Throughout this document, values are a machine-learned model's estimates of what the named functional would produce, not calculations or measurements. Some random noise has been added.

The estimated DFT-HSE06 functional places the pair binding energy (energy released on pairing) for neutral pair from neutral constituents for Ga_Sn-Au_i in rutile tin dioxide at about 1.9 eV.
With the estimated DFT-HSE06 functional, the interstitial-to-cluster binding energy for diamond-cubic Ge (Fd-3m) containing the Mn_i defect attached to a cluster of one P substituted next to a vacancy (remark: all defects neutral) works out to about 4.1 eV.
Question: For Au (111) on BeO (11-20) with Cl at a coverage of 0.13 ML where the two meet (remark: this method failed a lab check: a work of adhesion's change between two substrates), what is the interfacial work of separation in estimated r²SCAN+rVV10? Answer: 0.4 J/m2.
Going by estimated r²SCAN+rVV10, the relaxed film-substrate work of separation for the interface between Cu3Au (111) and Al-terminated Ti2AlN (0001) containing Zr at a coverage of 1/4 ML (remark: this method has passed no lab check, and failed one on pairs that react) should be 3.08 J/m2.
